Estimated by a model fitted to DFT

ZrTe(10-11) on SrMg2N2(10-11)
functional: ML-r2SCAN+rVV10
remark: this method failed a lab check: work of separation
work of separation: 1.3 J m⁻²

Mo2C(010) on Li(110)
functional: ML-r2SCAN+rVV10
work of separation: 2.63 J m⁻²

La(001) coating on Al2O3(100) (β-gallia type)
functional: ML-r2SCAN+rVV10
remark: this method failed a lab check: a work of adhesion's change between two substrates
work of separation: 0.59 J m⁻²

SrS2(001) on MnO(100)
functional: ML-r2SCAN+rVV10
work of separation: 0.74 J m⁻²

TbMg(110) on Mg2Sn(110)
functional: ML-r2SCAN+rVV10
remark: this method failed a lab check: work of separation
work of separation: 1.51 J m⁻²

PtGe2(110) on Zr5Al3C(0001)
functional: ML-r2SCAN+rVV10
work of separation: 3.25 J m⁻²

R-3m SrCN2(01-12) on Pbca ZnAs(010)
functional: ML-r2SCAN+rVV10
work of separation: 0.65 J m⁻²

InSe(0001) (P63/mmc) on BaCu2S2(101)
functional: ML-r2SCAN+rVV10
work of separation: 0.39 J m⁻²